KAgHfF6 [P312]; ML-r2SCAN shifted to the HSE06 gap; onset of direct absorption at 1 per μm 6.7 eV
Sr3In2(SO3)6 [R-3c]; ML-r2SCAN shifted to the HSE06 gap; onset of direct absorption at 1 per μm 5.4 eV
CaTiO3 [P21/c]; ML-r2SCAN shifted to the HSE06 gap; onset of direct absorption at 1 per μm 5.4 eV
C4H7GdO8 [Ibam]; ML-r2SCAN+rVV10 shifted to the HSE06 gap; onset of direct absorption at 1 per μm 6.5 eV
phenacite-type LiZnAsO4; ML-r2SCAN shifted to the HSE06 gap; onset of direct absorption at 1 per μm 5.5 eV
TlBaIO6 [P-31c]; ML-r2SCAN shifted to the HSE06 gap; onset of direct absorption at 1 per μm 4.0 eV
Na2YWO4(PO4) [P-1]; ML-r2SCAN shifted to the HSE06 gap; onset of direct absorption at 1 per μm 6.2 eV
Tl3BiSc2S6 [C2/m]; ML-r2SCAN+rVV10 shifted to the HSE06 gap; onset of direct absorption at 1 per μm 2.4 eV
BiMgInBr6 [P-31c]; ML-r2SCAN+rVV10 shifted to the HSE06 gap; onset of direct absorption at 1 per μm 2.9 eV
AlBrCl [C2/m]; ML-r2SCAN+rVV10 shifted to the HSE06 gap; onset of direct absorption at 1 per μm 4.2 eV
CaMo2S5(SeS3)2 [P-1]; ML-r2SCAN+rVV10 shifted to the HSE06 gap; onset of direct absorption at 1 per μm 2.4 eV
Rb2Hg3Cl8 [C2/m]; ML-r2SCAN+rVV10 shifted to the HSE06 gap; onset of direct absorption at 1 per μm 4.5 eV